Task: estimate the ML-r2SCAN result for Bi₂ZnGa [Pmmn, #59].
Answer: universal anisotropy index 1.50

Task: estimate the ML-r²SCAN+U result for CaNiW₂O₆ [C2/c, #15].
Answer: universal anisotropy index 0.96

Q: What does ML-r²SCAN+rVV10 give for Sr₄NiPdZn₂ [P-6m2, #187]?
A: The universal anisotropy index is 1.24.

Task: estimate the ML-r2SCAN result for Ca₅B₃N₆ [Im-3m, #229].
Answer: universal anisotropy index 0.31

Task: estimate the ML-r2SCAN result for CoP [I4mm].
Answer: universal anisotropy index 0.161

Q: What does ML-r2SCAN give for Y₁₂Ru₃Ga₂ [I4/mmm, #139]?
A: The universal anisotropy index is 0.258.

Q: What does ML-r²SCAN+rVV10 give for AuInS2 [Iba2]?
A: The universal anisotropy index is 3.4.

Q: What does ML-r2SCAN give for MgPt₉In₂ [P4/mmm, #123]?
A: The universal anisotropy index is 0.37.

Q: What does ML-r²SCAN+rVV10 give for NiAs₂P₄PdF₂₄ [R3m, #160]?
A: The universal anisotropy index is 1.15.

Task: estimate the ML-r2SCAN result for CuMnS₄ [P2₁/c, #14].
Answer: universal anisotropy index 0.41

Task: estimate the ML-r²SCAN+U result for MnBRhO6 [P42nm].
Answer: universal anisotropy index 1.76

Task: estimate the ML-r2SCAN result for KFeSb [P4/nmm, #129].
Answer: universal anisotropy index 0.87

Q: What does ML-r2SCAN give for Sn₂Cu₃N [R-3c, #167]?
A: The universal anisotropy index is 1.07.

Q: What does ML-r²SCAN+U give for La2MgWO6 [P-1]?
A: The universal anisotropy index is 0.64.

Task: estimate the ML-r2SCAN result for Ba₂CuHfS₅ [Cmc2₁, #36].
Answer: universal anisotropy index 0.93

Task: estimate the ML-r2SCAN result for La₄Rh₇Ga₆ [Im-3m, #229].
Answer: universal anisotropy index 0.211